A fitted model's guesses for possibly hypothetical materials (not simulated directly):

Q: What does ML-r2SCAN give for Pt<sub>2</sub>Ag<sub>3</sub>Zn<sub>4</sub> [C2/m]?
A: The free-carrier plasma frequency is 6.9 eV.

Task: estimate the ML-r2SCAN result for Ba<sub>2</sub>HfTiN<sub>4</sub> [P4mm].
Answer: Tr(κ<sub>L</sub>)/3 of the isotopically pure material at 300 K (BTE, r2SCAN functional) 7 W/m·K

Task: estimate the ML-r2SCAN result for the (01-18) face of Ca<sub>2</sub>ZrWRu<sub>4</sub> [R-3m].
Answer: E<sub>vac</sub> − E<sub>F</sub> 3.5 eV

Q: What does ML-r²SCAN+rVV10 give for a neutral Se vacancy in Ag2ZnGeSe4 [I-4] (Se-rich)?
A: The formation energy is 2.0 eV.

Task: estimate the ML-r2SCAN result for InAl<sub>7</sub>O<sub>12</sub> [P-1].
Answer: ε<sub>inf</sub> 3.2

Q: What does ML-r²SCAN+rVV10 give for Zn(C<sub>2</sub>H<sub>5</sub>Pb<sub>5</sub>)(CO<sub>3</sub>) [Pna2<sub>1</sub>]?
A: The rigidity modulus is 12 GPa.

Q: What does an ML model of the study of adsorption in HSE06+D4 (starting from r²SCAN's structures) give for the (102) face of FeIn<sub>2</sub>Te<sub>4</sub> [I-42m]?
A: The NH<sub>3</sub> adsorption energy (HSE06+D4) is -1.2 eV.

Q: What does ML-r2SCAN give for MgNiGa<sub>2</sub>Al [Imm2]?
A: The free-carrier plasma frequency is 6.0 eV.

Q: What does ML-r²SCAN+rVV10 with HSE06 band edges give for the interface between Rh(001) and Sb<sub>2</sub>O<sub>3</sub>(100)?
A: The n-type SBH is 1.6 eV.

Q: What does ML-r²SCAN+rVV10 with HSE06 band edges give for Rh<sub>Se</sub> in Rb<sub>2</sub>Se<sub>2</sub> [P-62m] (remark: further charges may be stable)?
A: The (0/1-) acceptor level above the valence band is 1.8 eV.

Q: What does ML-HSE06 + spin-orbit coupling give for the MgTe<sub>0.0625</sub>Se<sub>0.9375</sub>/Al<sub>0.75</sub>In<sub>0.25</sub>As heterojunction on a (001) In<sub>0.8125</sub>Al<sub>0.1875</sub>As substrate (remark: this method failed a lab check)?
A: The conduction band offset ΔE<sub>c</sub> (positive if lower in the first layer) is -0.2 eV.

Q: What does ML-r²SCAN+rVV10 give for the hexagonal CuS(0001)/stannite Ag<sub>2</sub>ZnSnS<sub>4</sub>(103) interface (remark: this method failed a lab check)?
A: The work of separation per unit area is 1.0 J m-2.

Task: estimate the ML-r²SCAN+rVV10 result for R-3m Sr3P2O8(0001) on R3m BaTiO3(11-20), fit 2 (remark: this method failed a lab check).
Answer: work of separation per unit area 0.7 J m-2

Task: estimate the ML-r²SCANh result for Mg4Ta2O9 [P-3c1] (remark: without LO-TO splitting).
Answer: top zone-centre optical mode 825 cm-1

Q: What does an ML model of a learned potential give for amorphous As16Al16Te68?
A: The specific mass is 5.2 g/cm³.

Task: estimate the ML-r²SCAN+rVV10 result for the Cu(111)/ML WS<sub>2</sub> junction.
Answer: unrelaxed separation energy per unit area 0.8 J m-2